Machine-learning estimates, not calculations

Q: What does surrogate r2SCAN+rVV10 give for Pm-3m ScRh3(110) on Pm-3m BaMoO3(100)?
A: The work of separation is 2.86 J m⁻².

Task: estimate the surrogate r2SCAN+rVV10 result for a film of cubic RbF (100) on tetragonal SrMoO4 (001).
Answer: work of separation 0.61 J m⁻²

Task: estimate the surrogate r2SCAN+rVV10 result for Ag(111) on ZrSi(111) (FeB structure) (remark: this method has passed no lab check, and failed one on pairs that react).
Answer: work of separation 2.21 J m⁻²

Task: estimate the surrogate r2SCAN+rVV10 result for a film of tetragonal Ti5Te4 (110) on C15 YRh2 (100).
Answer: work of separation 1.79 J m⁻²

Task: estimate the surrogate r2SCAN+rVV10 result for P63/mcm Zr5Si3(10-10) on P63/mmc WSe2(0001) (remark: this method failed a lab check: work of separation).
Answer: work of separation 1.47 J m⁻²

Q: What does surrogate r2SCAN+rVV10 give for a film of rock-salt ThSe (100) on CaFe2O4-type SrIn2O4 (001) (remark: this method failed a lab check: work of separation)?
A: The work of separation is 1.99 J m⁻².

Q: What does surrogate r2SCAN+rVV10 give for P42/mnm IrO2(110) on P4/nmm SrTiN2(001) (remark: this method failed a lab check: work of separation)?
A: The work of separation is 1.64 J m⁻².

Task: estimate the surrogate r2SCAN+rVV10 result for P-3m1 CaI2(0001) on F-43m AlP(111)B.
Answer: work of separation 0.19 J m⁻²

Q: What does surrogate r2SCAN+rVV10 give for TiN (001)/scheelite-type CaMoO4 (001) (remark: this method failed a lab check: a work of adhesion's change between two substrates)?
A: The work of separation is 0.89 J m⁻².

Q: What does surrogate r2SCAN+rVV10 give for a film of hexagonal Be (10-11) on hexagonal Ru (10-11)?
A: The work of separation is 4.97 J m⁻².

Q: What does surrogate r2SCAN+rVV10 give for a film of cubic Cu3NbS4 (110) on orthorhombic RuAs2 (010)?
A: The work of separation is 1.03 J m⁻².

Task: estimate the surrogate r2SCAN+rVV10 result for Cmce Ba5Sb4(100) on F-43m YNiBi(100).
Answer: work of separation 1.42 J m⁻²